Estimates, from a fitted model

For each compound: ML-estimated atomic volume [Å³]; ML-estimated highest phonon frequency [cm⁻¹]; ML-estimated bulk modulus [GPa]; ML-estimated melting point [kelvin]; ML-estimated room-temperature thermal conductivity [W/mK]
Ti2Na4H2O5F8: 12.31 1644 38.2 756 1.96
CuC2Se2O6F6: 13.45 1566 18.5 520 1.79
BSe6OF5: 19.27 993 17.0 484 0.98
PbK4Br6: 35.0 146 13.3 787 0.50
AuH3CNCl: 13.40 3165 15.5 450 1.25
K2O8PWY: 15.58 1156 52 1384 1.50
Al2SrS4: 23.3 508 41.8 1545 2.29
ZrCuSnO5: 11.62 757 162 1832 4.25